{"compound": "CrCs3S2Ti2", "space_group": "Fmm2", "method": "ML-r2SCAN+rVV10", "DOS at EF [per eV per atom]": 0.360}